CuYZrS4 (space group Imma) / ML-r²SCAN / estimated bandgap energy: 0.26 eV
HfPd$_2$Au (space group I4/mmm, no. 139) / ML-r²SCAN / incompressibility: 189 GPa
Mo$_2$AsO$_3$(PO$_4$) (space group P222, no. 16), at 300 K / ML-r2SCAN+U / lattice contribution to thermal conductivity in the isotopically pure limit: 3.18 W m-1 K-1
AuAl$_2$(111)/antimonene monolayer junction / ML-r2SCAN+rVV10 / unrelaxed W$_{sep}$: 0.87 J m⁻²
Ba$_3$Ti$_5$In$_9$Co$_7$Ir$_2$ (space group Imm2, no. 44) / ML-r²SCAN / ΔH$_f$: -0.28 eV per atom
SrCN2 (space group R-3m) / ML-r²SCAN / static relative permittivity: 7.3
a-(HfO$_2$)$_{0.802}$(Ta$_2$O$_5$)$_{0.174}$(La$_2$O$_3$)$_{0.024}$ / ML-r²SCAN (remark: a learned potential made the glass) / total dielectric constant (electronic + ionic): 19.3
I4/mmm La$_2$BiO$_2$(101)/F$\bar{4}$3m SiGe(110) Schottky contact / ML-r2SCAN+rVV10 with HSE06 band edges (remark: this method failed a lab check) / electron injection barrier: 0.90 eV